Surrogate-model predictions

ML-predicted r²SCAN+rVV10 predicts that a Nb₄AlC₃(0001) (P6₃/mmc)/VIr₃(111) (Pm3̄m) junction has a work of separation of 5.53 J/m².
ML-predicted r²SCAN+rVV10 gives a RuTe₂(100) (Pa3̄)/PdS(001) (P4₂/m) junction a work of separation of 0.97 J/m².
ML-predicted r²SCAN+rVV10 gives an YSi(010) (Cmcm)/TlI(010) (Cmcm) junction (remark: this method failed a lab check: work of separation) a work of separation of 0.74 J/m².
ML-predicted r²SCAN+rVV10 predicts that a Cu₃TaTe₄(100) (P4̄3m)/AuBr(001) (P4₂/ncm) junction has a work of separation of 0.45 J/m².
ML-predicted r²SCAN+rVV10 predicts that P4/mmm NbRu(101) on I4/mmm NbPd3(101) has a work of separation of 4.99 J/m².
ML-predicted r²SCAN+rVV10 predicts that an Ir(110) (Fm3̄m)/CaF₂(111) (Fm3̄m) junction (remark: this method failed a lab check: work of separation) has a work of separation of 0.6 J/m².
ML-predicted r²SCAN+rVV10 gives a VIr₃(110) (Pm3̄m)/Au(100) (Fm3̄m) junction a work of separation of 3.64 J/m².
ML-predicted r²SCAN+rVV10 gives Pnnm CrB4(101) on Fm-3m Ar(100) (remark: this method failed a lab check: work of separation) a work of separation of 0.26 J/m².
ML-predicted r²SCAN+rVV10 predicts that a CoGe₂(110) (Cmce)/B₆As(0001) (R3̄m) junction (remark: this method failed a lab check: work of separation) has a work of separation of 3.25 J/m².
ML-predicted r²SCAN+rVV10 predicts that a Ta₂GaC(0001) (P6₃/mmc)/Sn(110) (I4₁/amd) junction has a work of separation of 3.2 J/m².
ML-predicted r²SCAN+rVV10 predicts that a Nb(110) (Im3̄m)/Mg₂Si(110) (Fm3̄m) junction (remark: this method failed a lab check: work of separation) has a work of separation of 2.99 J/m².
ML-predicted r²SCAN+rVV10 gives a ThN(100) (Fm3̄m)/PtGeSe(010) (Pca2₁) junction (remark: this method failed a lab check: work of separation) a work of separation of 2.14 J/m².
ML-predicted r²SCAN+rVV10 predicts that Pm-3m ErMg(110) on F-43m HfPdSn(100) (remark: this method failed a lab check: work of separation) has a work of separation of 2.48 J/m².
ML-predicted r²SCAN+rVV10 predicts that a Zr₂Ni(110) (I4/mcm)/Ti₃AlC₂(0001) (P6₃/mmc) junction has a work of separation of 3.8 J/m².
ML-predicted r²SCAN+rVV10 gives a Ge(110) (Fd3̄m)/TlInS₂(101̄2) (P6₃/mmc) junction a work of separation of 1.03 J/m².
ML-predicted r²SCAN+rVV10 gives a RbTmO₂(101̄4) (R3̄m)/Ba₂TiO₄(101̄) (P2₁/c) junction a work of separation of 0.92 J/m².
ML-predicted r²SCAN+rVV10 gives a Sr(111)/rock salt-type KBr(110) stack (remark: this method failed a lab check: a work of adhesion's change between two substrates) a work of separation of 0.34 J/m².
ML-predicted r²SCAN+rVV10 gives an Y₂C(101̄4) (R3̄m)/SrF₂(111) (Fm3̄m) junction (remark: this method failed a lab check: work of separation) a work of separation of 0.75 J/m².
ML-predicted r²SCAN+rVV10 gives P-31c Ti6O(0001) on P63mc MgTe(10-10) (remark: this method failed a lab check: work of separation) a work of separation of 1.61 J/m².
ML-predicted r²SCAN+rVV10 gives Fm-3m CaS(100) on Fm-3m CaSe(100) a work of separation of 1.22 J/m².
ML-predicted r²SCAN+rVV10 predicts that I41md TaP(001) on Fm-3m PtIn2(111) has a work of separation of 3.12 J/m².
ML-predicted r²SCAN+rVV10 predicts that a Ca(110) (Fm3̄m)/RbLaSe₂(101̄4) (R3̄m) junction (remark: this method failed a lab check: work of separation) has a work of separation of 0.55 J/m².
ML-predicted r²SCAN+rVV10 gives a Rb₂TeCl₆(111) (Fm3̄m)/K₃Sb(101̄0) (P6₃/mmc) junction a work of separation of 0.32 J/m².
ML-predicted r²SCAN+rVV10 gives Pm-3m NiAl(110) on P4mm PbTiO3(100) (remark: this method failed a lab check: work of separation) a work of separation of 1.72 J/m².
ML-predicted r²SCAN+rVV10 predicts that a Mo(110)/FeB-type TiB(210) stack (remark: this method has passed no lab check, and failed one on pairs that react) has a work of separation of 4.79 J/m².
ML-predicted r²SCAN+rVV10 gives a CuInSe₂(101) (I4̄2d)/PbF₂(110) (Fm3̄m) junction a work of separation of 0.44 J/m².
ML-predicted r²SCAN+rVV10 predicts that a GaN(110) (F4̄3m)/KO(111) (Cmce) junction has a work of separation of 0.46 J/m².
ML-predicted r²SCAN+rVV10 predicts that a Sb₂TeSe₂(0001) (R3m)/BaMoO₄(112) (I4₁/a) junction has a work of separation of 0.31 J/m².
ML-predicted r²SCAN+rVV10 predicts that Fddd TiSi2(010) on F-43m CuCl(111)A (remark: this method failed a lab check: work of separation) has a work of separation of 0.85 J/m².
ML-predicted r²SCAN+rVV10 gives Fm-3m NaCl(100) on Fm-3m Rb2Se(110) a work of separation of 0.28 J/m².